* Ru2Si on InAs(001): ML-r2SCAN specific interfacial energy 1.15 J/m^2